These calculated values have been blurred a little, so none is exact

formula, case, functional, "+1/0 level, VBM-referenced [eV]"
monoclinic HfO2, extra N atom between lattice sites next to a single Sn atom replacing Hf, approximate HSE06, 2.49